crystal & symmetry & case & theory & remark & result \\
\hline
thallium arsenic selenide (Tl3AsSe3) & R3m & (11-20) surface plane, from the bulk band edges & ML-r2SCAN+rVV10 & - & ionization potential 4.72 eV \\
amorphous germanium-silicon-arsenic-selenium (14 at.% Ge, 19 at.% Si, 15 at.% As and 52 at.% Se) & - & - & an ML model of a learned potential & - & density 3.75 g/cm³ \\
CaGaPt2 & Cmcm & - & ML-PBEsol with spin–orbit coupling & - & resistivity at 300 K 17.7 μΩ cm \\
Cs3Ra3NaU2Te9S6 & Cm & - & ML-r2SCAN+rVV10 & - & mean electron effective mass 5.5 electron masses \\
CaMg8Rh4 & I4/mmm & - & ML-r2SCAN & - & plasma frequency 4.37 eV \\
Ca5MgIn4(116) slab & P4/mmm & - & ML-RPBE & - & adsorption energy of H by RPBE -0.38 eV \\
HgZn2Se3 & Cmc21 & v_Se defect, growth conditions giving the lowest defect formation energy & ML-r2SCAN+rVV10 with HSE06 band edges & further charges may be stable & formation energy with Fermi level in mid gap 1.57 eV \\
cubic strontium nickelate & - & - & ML-PBEsol & - & resistivity at 300 K 28.3 μΩ cm \\
tetragonal SrO2(001)/4H SiC(11-20) stack & - & - & ML-r2SCAN+rVV10 & this method failed a lab check & work of separation 2.23 J/m² \\
Ni3Mo2O8(TeO3) & C2/m & - & ML-r2SCAN+U & - & estimated band gap 2.97 eV \\
Tl3AgS2 & R-3c & - & ML-r2SCAN+rVV10 & - & estimated band gap 0.86 eV \\
LaCoSn3 & I4mm & - & ML-r2SCAN & - & shear modulus 35.4 GPa \\
tetragonal AcOCl(001)/orthorhombic AlGaN2(110) [wurtzite (10-10)] stack, lattice match 2 & - & - & ML-r2SCAN+rVV10 & this method failed a lab check & work of separation 0.65 J/m² \\
fcc Au(111)/cubic Cu3TaSe4(100) interface & - & - & ML-r2SCAN+rVV10 with HSE06 band edges & this method failed a lab check & electron barrier 1.26 eV \\
Rb3BP2(11-1) slab & C2/c & from the bulk band edges & ML-HSE06 & - & ionization potential 3.25 eV \\
Ga0.3125In0.6875As–In0.9375Al0.0625As0.6875Sb0.3125 heterointerface grown on InP(110) & - & - & ML-HSE06 with spin–orbit coupling & this method failed a lab check & hole barrier from the first layer into the second -0.51 eV \\
amorphous Hf-doped Nb2O5 (5 cation % Hf) & - & - & ML-r2SCAN+rVV10 & a learned potential made the glass & formation energy -2.88 eV/atom \\
amorphous silicon-arsenic-tellurium (10 at.% Si, 61 at.% As and 29 at.% Te) & - & - & ML-r2SCAN+D3 & a learned potential made the glass & formation energy 0.09 eV/atom \\
In0.125Al0.875P/GaP on GaAs(001) & - & - & ML-HSE06 with spin–orbit coupling & this method failed a lab check & hole barrier from the first layer into the second -0.56 eV \\
a-W-B-Si-Na-O (cation ratio W:B:Si:Na = 54:33:6:7) & - & - & ML-r2SCAN & a learned potential made the glass & static dielectric constant 7.8 \\
a-Si0.777N0.223:H (6 at.% H, 2.577 g/cc) & - & - & ML-r2SCAN+rVV10 & a learned potential made the glass & formation energy -0.15 eV/atom \\
La2MgSnN & P4/mmm & - & ML-r2SCAN & - & bulk modulus 76 GPa \\
Ca on c-BN(110) & - & - & ML-r2SCAN with HSE06 band edges & this method failed a lab check & electron barrier 2.15 eV \\
YIn3N4 & R-3m & neutral v_N defect, N-rich conditions & ML-r2SCAN & - & formation energy 1.07 eV \\
tetragonal Sr2TiO4(001)/triclinic Bi4O7(010) heterojunction & - & - & ML-r2SCAN+rVV10 with HSE06 band edges & - & valence offset (film less substrate) -0.19 eV \\
Zn2Ta2O7 & P-1 & (013) surface, from the bulk band edges & ML-r2SCAN & - & ionization potential 7.61 eV \\
Ba6In2Sn & Immm & - & ML-r2SCAN & - & formation energy -0.47 eV per atom \\
hexagonal Co(10-10)/stannite Cu2CdSnTe4(001) interface & - & - & ML-r2SCAN+rVV10 with HSE06 band edges & this method failed a lab check & electron barrier 0.30 eV \\
ZnTiO3 & P-1 & at 300 K & ML-r2SCAN & - & isotopically pure lattice thermal conductivity 4.5 W/(m K) \\
amorphous Sb81Zn11Ga8 oxide & - & - & ML-r2SCAN & a learned potential made the glass & static dielectric constant 14.5 \\
amorphous Si42B38Al20 oxide & - & - & ML-r2SCAN with HSE06's shift & a learned potential made the glass; this method failed a lab check & estimated Tauc gap 7.36 eV \\
CoW23N48(101) slab & C2 & - & ML-r2SCAN & - & adsorption energy of CO by r2SCAN -1.62 eV \\